Y2O4 (C2/m, #12) | ML-r2SCANh | electronic permittivity: 3.7
lithium indium oxide LiInO2 (Pna2_1, #33) | ML-r2SCAN meta-GGA | electronic permittivity: 3.7